Machine-learning estimates, not calculations

compound, space group, case, functional, remark, result
monoclinic ZrO2, -, interstitial N atom next to Si substituting for Zr, ML-predicted HSE06, -, pair binding energy at total charge -3 0.64 eV
CaF2, Fm-3m, nearest-neighbour configuration of Be substituting for Ca and a vacant F site, ML-HSE06, shallow levels aren't counted, transition level above valence band (+1/0) 7.62 eV
ZrSiO4, I41/amd, "Br_int, q = +3, zircon-type", ML-r2SCAN, -, activation energy for migration 1.08 eV
anatase TiO2, I41/amd, substitutional Fe on the Ti sublattice next to a Mn_Ti substitution, surrogate HSE06, -, binding energy associated with Fe_Ti(-1) + Mn_Ti(-1) → Fe_Ti–Mn_Ti(-2) -0.04 eV
quartz-type GeO2, -, Si_Ge-Ta_Ge complex, ML-HSE06, -, neutral-state association energy 0.11 eV
HfO2, Pca21, complex of a N atom occupying an O site and Sc substituting for Hf, estimated HSE06, shallow levels aren't counted, +2/+1 thermodynamic level (from VBM) 1.9 eV
β-Ga2O3, -, Zn in place of one Ga atom beside P in place of one O atom, estimated HSE06, shallow levels aren't counted, transition level above valence band (0/-1) 3 eV
alpha-quartz SiO2, P3221, single Be atom replacing Si adjacent to an interstitial Cu atom, ML-HSE06, -, binding energy (attraction positive) for Be_Si(-2) + Cu_i(+1) → Be_Si–Cu_i(-1) 3.26 eV
wurtzite ZnO, -, Cl replacing an O atom next to Si at a Zn site, ML-estimated HSE06, -, fixed-charge binding energy for Cl_O(+1) + Si_Zn(+2) → Cl_O–Si_Zn(+3) -1.72 eV
"Hf0.5Zr0.5O2 in hafnia's polar orthorhombic form, with Hf and Zr in alternate (001) planes", -, vacancy on the O sublattice as a nearest neighbour of one Mn atom in place of a host Hf atom, estimated HSE06, shallow levels aren't counted, "+3/+2 level, VBM-referenced 0.8 eV"
zinc-blende SiGe, F-43m, "nearest-neighbor pair of Sr in place of one Si atom and B substituting for Ge, an ordered alloy", ML-HSE06, -, binding energy (positive if they attract) (between neutral defects) 0.98 eV
TaN, -, "Sn_Ta bound to a nearest-neighbour Ta vacancy, WC-type", ML-r2SCAN, -, migration energy 3.58 eV